Estimated by a model fitted to DFT

β-Si3N4 in P63/m, substitutional As on the N site directly beside the O interstitial by estimated HSE06 → binding energy evaluated at mid-gap 1.19 eV
wurtzite GaN in P63mc, complex of the Br_N substitutional defect and Ca on the Ga sublattice at nearest-neighbour separation by ML-predicted HSE06 → fixed-charge binding energy (q = +1) 1.2 eV
bixbyite In2O3 in Ia-3, substitutional Sb on the In site and the Ca-on-In substitution on neighbouring sites by ML-HSE06 → binding energy for all-neutral constituents 2.92 eV
monoclinic HfO2, Cu atom at an interstitial site beside a Se atom occupying an O site by ML-estimated HSE06 → binding energy (positive if they attract) (Se_O(+2) + Cu_i(+2) → Se_O–Cu_i(+4)) -0.52 eV
silicon, substitutional N on the Si site in the first coordination shell of the Ag_Si substitutional defect by ML-HSE06 → binding energy of the pair in charge state +1 1.61 eV
hexagonal BN, nearest-neighbor pair of interstitial potassium and interstitial hydrogen by surrogate HSE06 → binding energy for E_F pinned at the valence band's top -0.77 eV
C in Fd-3m, first-neighbour pair formed by N substituting for C and an interstitial Fe atom by surrogate HSE06 → binding energy (positive if they attract) (N_C(0) + Fe_i(+1) → N_C–Fe_i(+1)) 2.27 eV
wurtzite AlN, complex of an interstitial Li atom and the N vacancy at nearest-neighbour separation by ML-estimated HSE06 → binding energy when E_F lies at mid-gap -0.17 eV
θ-Al2O3, C on O's site next to interstitial H by ML-HSE06 → pair binding energy (C_O(+4) + H_i(+1) → C_O–H_i(+5)) -1.61 eV
monoclinic ZrO2, As on O's site next to Lu on Zr's site by surrogate HSE06 → binding energy (positive if they attract) (Fermi level at mid-gap) 0.1 eV